Estimates for ideal, clean interfaces

* SrY2O4(001) on top of SrCaSi(100): ML-predicted r2SCAN+rVV10 work of separation 0.91 J m-2
* I4/m Nb5Se4(100) on Pm-3m CsCl(110): ML-predicted r2SCAN+rVV10 (remark: this method failed a lab check: work of separation) work of separation 0.17 J m-2
* WS2(0001) on top of InSe(0001) (P63/mmc): ML-predicted r2SCAN+rVV10 work of separation 0.28 J m-2
* La(001) on CaO(110) (rock salt structure): ML-predicted r2SCAN+rVV10 (remark: this method failed a lab check: a work of adhesion's change between two substrates) work of separation 1.56 J m-2
* TiAl(101) on Ta2C(0001) (anti-CdI2 structure): ML-predicted r2SCAN+rVV10 (remark: this method has passed no lab check, and failed one on pairs that react) work of separation 4.5 J m-2
* ZrTe(10-11) on top of NbAs(103): ML-predicted r2SCAN+rVV10 work of separation 2.22 J m-2
* Pt(100) on top of SiTe2(01-11): ML-predicted r2SCAN+rVV10 work of separation 2.92 J m-2
* NdRhO3(100) on top of Cu2ZnGeS4(001): ML-predicted r2SCAN+rVV10 work of separation 1.05 J m-2
* Co3O4(110) on top of rhombohedral BaTiO3(11-20): ML-predicted r2SCAN+rVV10 work of separation 2.52 J m-2
* Ta6S(100) on top of YAg(110): ML-predicted r2SCAN+rVV10 work of separation 2.6 J m-2
* Mo2N(001) on top of Li(110): ML-predicted r2SCAN+rVV10 work of separation 2.14 J m-2
* PtSi(011) on top of Ti5Te4(110): ML-predicted r2SCAN+rVV10 work of separation 1.09 J m-2
* SrPd2(111) on top of WC(10-10): ML-predicted r2SCAN+rVV10 work of separation 2.69 J m-2
* YCu5(0001) on top of B13C2(0001): ML-predicted r2SCAN+rVV10 work of separation 3.95 J m-2
* I-42d MgGeP2(100) on Cmc21 Bi2GeO5(100): ML-predicted r2SCAN+rVV10 work of separation 1.53 J m-2
* TiAl(101)/Ca-terminated CaSnO3(010) interface: ML-predicted r2SCAN+rVV10 (remark: this method failed a lab check: a work of adhesion's change between two substrates) work of separation 1.54 J m-2
* rhombohedral MoS2(0001) on top of KLaO2(0001): ML-predicted r2SCAN+rVV10 work of separation 0.27 J m-2
* cubic La(100) on top of ScAl3(100): ML-predicted r2SCAN+rVV10 work of separation 2.41 J m-2
* Fe3Al2Si4(010) on top of Pt2Si(101): ML-predicted r2SCAN+rVV10 work of separation 3.02 J m-2
* Ag(111) on top of Pd(100): ML-predicted r2SCAN+rVV10 work of separation 2.96 J m-2
* Fm-3m SrS(100) on P63/mmc SrAgP(10-10): ML-predicted r2SCAN+rVV10 work of separation 0.7 J m-2
* P-3m1 CaMg2Bi2(0001) on Fm-3m LiH(100): ML-predicted r2SCAN+rVV10 work of separation 0.47 J m-2
* Ti2AlN(0001) on top of LiO(11-20): ML-predicted r2SCAN+rVV10 (remark: this method failed a lab check: work of separation) work of separation 7.68 J m-2
* TiGe2(010) on top of Th(100): ML-predicted r2SCAN+rVV10 work of separation 2.42 J m-2
* P-6m2 WC(10-10) on Pm-3m ZrIr3(111): ML-predicted r2SCAN+rVV10 work of separation 4.92 J m-2
* ZrS(001) on top of TiSi(210): ML-predicted r2SCAN+rVV10 work of separation 1.18 J m-2
* Hf3Te2(001) on top of Ba2NF(10-14): ML-predicted r2SCAN+rVV10 (remark: this method failed a lab check: work of separation) work of separation 0.48 J m-2
* BiI3(01-12) on top of AlP(110): ML-predicted r2SCAN+rVV10 work of separation 0.45 J m-2
* Imma Zn2SnO4(001) [spinel (100)] on I-4 Cu2ZnGeTe4(100): ML-predicted r2SCAN+rVV10 work of separation 0.52 J m-2
* TiRe(110) on top of Hf5Te4(100): ML-predicted r2SCAN+rVV10 work of separation 2.16 J m-2
* Tl2PtCl6(110) on top of Si(110): ML-predicted r2SCAN+rVV10 work of separation 1.14 J m-2
* MoC(11-20) on top of TiO(001): ML-predicted r2SCAN+rVV10 work of separation 3.43 J m-2